Learned estimates of DFT results (not first-principles results)

Calculations on CuZn(110) deposited on GaN(11−20) with ML-r2SCAN+rVV10 with HSE06 band edges yield a Schottky barrier to the conduction band of 1.37 eV. With ML-r2SCAN+rVV10 with HSE06 band edges, we obtain for Cu(001) deposited on Si<sub>2</sub>N<sub>2</sub>O(010) a Schottky barrier to the conduction band of 4.20 eV. With ML-r2SCAN+rVV10 with HSE06 band edges, we obtain for Pd(001) on LaOCl(001) (matlockite structure) a Schottky barrier to the conduction band of 2.13 eV. Calculations on Au(111) deposited on TiO2-terminated SrTiO<sub>3</sub>(001) with ML-r2SCAN+rVV10 with HSE06 band edges yield a Schottky barrier to the conduction band of 0.87 eV. Calculations on W(110) on CaTiO3(100) (orthorhombic perovskite structure) with ML-r2SCAN+rVV10 with HSE06 band edges yield a Schottky barrier to the conduction band of 0.08 eV. With ML-r2SCAN+rVV10 with HSE06 band edges, we obtain for Nb(110) deposited on CaSnO<sub>3</sub>(001) a Schottky barrier to the conduction band of 0.11 eV. Calculations on Pt<sub>3</sub>Sn(111) deposited on α-silicon nitride-structured Si<sub>3</sub>N<sub>4</sub>(10−10) with ML-r2SCAN+rVV10 with HSE06 band edges yield a Schottky barrier to the conduction band of 4.52 eV. With ML-r2SCAN+rVV10 with HSE06 band edges, we obtain for La(111) deposited on Ta<sub>2</sub>O<sub>5</sub>(110) a Schottky barrier to the conduction band of 0.63 eV. Calculations on Cd(0001) deposited on K-terminated KMgF<sub>3</sub>(001) with ML-r2SCAN+rVV10 with HSE06 band edges yield a Schottky barrier to the conduction band of 4.78 eV. Calculations on W(110) deposited on YOF(0001) with ML-r2SCAN+rVV10 with HSE06 band edges yield a Schottky barrier to the conduction band of 2.77 eV. Calculations on Mo(110) deposited on Sr-terminated SrHfO<sub>3</sub>(101) with ML-r2SCAN+rVV10 with HSE06 band edges yield a Schottky barrier to the conduction band of 1.79 eV. With ML-r2SCAN+rVV10 with HSE06 band edges, we obtain for Ni(111) deposited on YOF(0001) a Schottky barrier to the conduction band of 3.14 eV. Calculations on Cr(110) deposited on CaMoO<sub>4</sub>(001) with ML-r2SCAN+rVV10 with HSE06 band edges yield a Schottky barrier to the conduction band of 0.57 eV. Calculations on Rh(001) on CuAlO2(01−12) (delafossite structure) with ML-r2SCAN+rVV10 with HSE06 band edges yield a Schottky barrier to the conduction band of 2.07 eV. With ML-r2SCAN+rVV10 with HSE06 band edges, we obtain for Cu<sub>3</sub>Au(111) deposited on YF<sub>3</sub>(111) a Schottky barrier to the conduction band of 4.40 eV. With ML-r2SCAN+rVV10 with HSE06 band edges, we obtain for Zn(0001) deposited on MgWO<sub>4</sub>(−111) a Schottky barrier to the conduction band of 0.47 eV.